compound, symmetry, method, bulk modulus [GPa]
Zr5In2Te7Se, P42/mmc, ML-r²SCAN+rVV10, 58